# Estimates from a network trained on simulations

ML-r2SCAN run on TaSi on amorphous SiO2 (remark: a learned potential made the glass) finished: unrelaxed work of adhesion = 0.7 J m⁻²
ML-r2SCAN run on interface between Ir3Sc and a-ZrO2 (remark: a learned potential made the glass) finished: unrelaxed work of adhesion = 3.5 J m⁻²
ML-r2SCAN run on interface between crystalline HfMoC2 and a-HfO2 (remark: a learned potential made the glass) finished: unrelaxed work of adhesion = 2.0 J m⁻²
ML-r2SCAN run on interface between Ir3Zn and a-SiO2 (remark: a learned potential made the glass) finished: unrelaxed work of adhesion = 0.5 J m⁻²
ML-r2SCAN run on largely disordered Al3Mg on amorphous HfO2 with 7 O/nm² between them (remark: a learned potential made the glass) finished: unrelaxed work of adhesion = 3.5 J m⁻²
ML-r2SCAN run on interface between largely disordered LuTi and a-HfSiO4 (remark: a learned potential made the glass) finished: unrelaxed work of adhesion = 3.9 J m⁻²
ML-r2SCAN run on Zr3Ti on amorphous Al2O3 (remark: a learned potential made the glass) finished: unrelaxed work of adhesion = 3.9 J m⁻²
ML-r2SCAN run on interface between BaSi3 and a-HfO2, with 4.5 interfacial O atoms per nm² (remark: a learned potential made the glass) finished: unrelaxed work of adhesion = 2.6 J m⁻²
ML-r2SCAN run on interface between GaSi3 and a-Al2O3 (remark: a learned potential made the glass) finished: unrelaxed work of adhesion = 1.5 J m⁻²
ML-r2SCAN run on interface between largely disordered Hf3Be and a-ZrO2 (remark: a learned potential made the glass) finished: unrelaxed work of adhesion = 4.7 J m⁻²
ML-r2SCAN run on interface between crystalline Ta3Sc and a-Al2O3 (remark: a learned potential made the glass) finished: unrelaxed work of adhesion = 3.9 J m⁻²
ML-r2SCAN run on interface between crystalline WSrN2 and a-HfO2 (remark: a learned potential made the glass) finished: unrelaxed work of adhesion = 2.3 J m⁻²
ML-r2SCAN run on interface between Bi3Ba and a-SiO2 (remark: a learned potential made the glass) finished: unrelaxed work of adhesion = 0.9 J m⁻²
ML-r2SCAN run on interface between crystalline Nb3Zn and a-Al2O3 (remark: a learned potential made the glass) finished: unrelaxed work of adhesion = 2.7 J m⁻²
ML-r2SCAN run on crystalline MoAlC2 on amorphous SiO2 (remark: a learned potential made the glass) finished: unrelaxed work of adhesion = 1.3 J m⁻²